Surrogate-model predictions

bixbyite In₂O₃ [Ia3̄], As-Si pair (As_O–Si_In) / ML-hybrid DFT (HSE06) (remark: shallow levels aren't counted) / transition level ε(+2/0) measured from the VBM 1.84 eV
ZB GaAs, Ag-As pair (Ag_Ga–As_Ga) / ML-hybrid DFT (HSE06) (remark: shallow levels aren't counted) / transition level ε(+1/0) measured from the VBM 0.19 eV
alpha-quartz SiO2 [P3221], Mg on Si's site next to Sr on Si's site / ML-hybrid DFT (HSE06) (remark: shallow levels aren't counted) / transition level ε(0/−1) measured from the VBM 3.05 eV
ferroelectric orthorhombic HfO₂, Ti-Li pair (Ti_Hf–Liᵢ) / surrogate hybrid DFT (HSE06) (remark: shallow levels aren't counted) / transition level ε(−1/−3) measured from the VBM 5.97 eV
ZnGaInO₄ [P2/m], Hf-Re pair (Hf_Ga–Re_Ga), ordered alloy / estimated hybrid DFT (HSE06) (remark: shallow levels aren't counted) / transition level ε(+2/+1) measured from the VBM 2.52 eV
tetragonal TiSrO₃, Hf-N pair (Hf_Sr–N_O) / ML-predicted hybrid DFT (HSE06) (remark: shallow levels aren't counted) / transition level ε(+4/+1) measured from the VBM 1.58 eV
zinc-blende SiGe [F4̄3m], Br-S pair (Br_Ge–S_Ge), ordered alloy / ML-predicted hybrid DFT (HSE06) (remark: shallow levels aren't counted) / transition level ε(0/−1) measured from the VBM 1.08 eV
2H-WSe₂, Ca-Hf pair (Ca_W–Hf_W) / estimated hybrid DFT (HSE06) (remark: shallow levels aren't counted) / transition level ε(0/−1) measured from the VBM 0.24 eV
monoclinic ZrO2 [P21/c], As on O's site next to Si on Zr's site / surrogate hybrid DFT (HSE06) (remark: shallow levels aren't counted) / transition level ε(+1/−1) measured from the VBM 2.64 eV
3C-SiC [F-43m], In on C's site next to interstitial F / surrogate hybrid DFT (HSE06) (remark: shallow levels aren't counted) / transition level ε(−1/−2) measured from the VBM 2.14 eV
hexagonal La₂O₃ [P3̄m1], C-Y pair (C_O–Y_La) / surrogate hybrid DFT (HSE06) (remark: shallow levels aren't counted) / transition level ε(−1/−2) measured from the VBM 3.65 eV
cubic Sc₂O₃, As-Li pair (As_O–Li_Sc) / ML-predicted hybrid DFT (HSE06) (remark: shallow levels aren't counted) / transition level ε(+3/+1) measured from the VBM 2.01 eV